compound; symmetry; method; bare plasma frequency ωpl [eV]
Ge₂Ru₃; I4/mmm; ML-r2SCAN; 5.59